Surrogate-model predictions

ML-estimated HSE06 predicts that an extra, interstitial copper atom beside tungsten substituting for hafnium in polar orthorhombic HfO2 has a binding energy (positive if they attract) (W_Hf(-6) + Cu_i(-1) → W_Hf–Cu_i(-7)) of 0.33 eV.
ML-estimated HSE06 gives a nearest-neighbor pair of a F atom at an interstitial site and Ge replacing a Sn atom in rutile SnO2 (space group P42/mnm) a neutral-state association energy of 0.28 eV.
ML-predicted HSE06 predicts that tantalum replacing an aluminum atom beside sulfur substituting for nitrogen in wurtzite AlN (space group P63mc) has a binding energy of the neutral pair of 1.1 eV.
surrogate HSE06 predicts that a nearest-neighbor pair of Zn in place of one C atom and a La atom occupying a Si site in 4H-SiC has a binding energy with pair and constituents neutral of 1.82 eV.
ML-HSE06 predicts that the Ge_In-Mg_Zn pair in InGaZnO4 (space group P2/m) (an ordered alloy) has a binding energy associated with Ge_In(+1) + Mg_Zn(0) → Ge_In–Mg_Zn(+1) of 0.01 eV.
ML-estimated HSE06 predicts that a nearest-neighbor pair of interstitial sodium and antimony replacing a gallium atom in wurtzite GaN has an association energy for Sb_Ga(+2) + Na_i(+1) + 2 e⁻ → Sb_Ga–Na_i(+1) of -0.18 eV.
surrogate HSE06 predicts that the K_Hf-Mg_Hf pair in Hf0.5Zr0.5O2 in hafnia's polar orthorhombic form, with Hf and Zr in alternate (001) planes has an energy lowering upon pairing, K_Hf(+1) + Mg_Hf(0) → K_Hf–Mg_Hf(+1) of 1.76 eV.
surrogate HSE06 predicts that titanium at a magnesium site beside tin replacing a magnesium atom in B1 MgO has a binding energy (positive if they attract) (between neutral defects) of 0.37 eV.